Estimates for ideal, clean interfaces

Im-3m Cr(111) on Fm-3m Cu(111) by ML-r²SCAN+rVV10 => ideal work of separation 3 J m⁻²
R-3m AgInO2(01-12) on Aea2 Si2CN4(100) by ML-r²SCAN+rVV10 => ideal work of separation 1.4 J m⁻²
Cr5B3(112) (I4/mcm)/Mo2N(100) (I41/amd) interface by ML-r²SCAN+rVV10 => ideal work of separation 4.4 J m⁻²
CaUO4(01-12) (R-3m)/YCuO2(11-20) (P63/mmc) interface by ML-r²SCAN+rVV10 => ideal work of separation 1.2 J m⁻²